Estimates, from a fitted model

For each compound: ML-estimated index of refraction; ML-estimated formation energy [eV/atom]; ML-estimated bandgap [eV]; ML-estimated shear modulus G [GPa]
Co2PHO5 1.72 -1.81 4.0 35.8
VHPb3O6 2.24 -1.58 2.8 16.6
AgAs2O6Tl 1.93 -1.18 3.0 21.7
Mn0.0497Mg0.5713Ca0.3Sr0.079F2 1.39 -3.95 8.5 39.7
Ca2O12Rb2Se3 (P2_13) 1.58 -1.79 4.8 19.3
Cl2ITl 2.11 -0.68 2.2 5.8
H12MnO14S2Tl2 1.61 -1.23 4.0 10.4
CsFeO2 1.95 -1.79 3.1 24.2